At the ML-r²SCAN level, Ta2In (I4/mcm) shows a resistivity at 300 K of 54 μΩ cm.
According to ML-r²SCAN, Ta₂Nb₂Cu₇Ge₆ (R3) has a resistivity at 300 K of 62 μΩ cm.
According to ML-PBEsol+SOC, Dy4Hf2CoAs2 (P1) has a resistivity at 300 K of 167 μΩ cm.
At the ML-r²SCAN level, Mg₂Rh₃Ge (P3̄m1) shows a resistivity at 300 K of 5.1 μΩ cm.
At the ML-PBEsol+SOC level, LuPb (P4/mmm) shows a resistivity at 300 K of 22.5 μΩ cm.
According to ML-r²SCAN, Zr5TaSi4 (P4/m) has a resistivity at 300 K of 32.5 μΩ cm.
At the ML-r²SCAN level, Ti₅Nb₅Al₄Zn₄Pt₂ (R3̄m) shows a resistivity at 300 K of 110 μΩ cm.
At the ML-r²SCAN level, AcHgTl (P6₃mc) shows a resistivity at 300 K of 64 μΩ cm.
At the ML-r²SCAN level, Be₁₆Pt₂C₃N₃ (Pmm2) shows a resistivity at 300 K of 19.8 μΩ cm.
At the ML-PBEsol level, VFe₃C (P6/m) shows a resistivity at 300 K of 62 μΩ cm.
At the ML-r²SCAN level, Ba₂GaAsN (P2₁/m) shows a resistivity at 300 K of 113 μΩ cm.
According to ML-r²SCAN, InNiP (P3m1) has a resistivity at 300 K of 18.6 μΩ cm.
According to ML-r²SCAN, ScCu2Ni2B (I-4c2) has a resistivity at 300 K of 19.4 μΩ cm.
According to ML-r²SCAN, zirconium diboride (P6/mmm) has a resistivity at 300 K of 5.7 μΩ cm.
At the ML-r²SCAN level, B₂Bi (Fm3̄m) shows a resistivity at 300 K of 11.1 μΩ cm.
According to ML-PBEsol, MnCo₄Ge₆ (I4̄2m) has a resistivity at 300 K of 55 μΩ cm.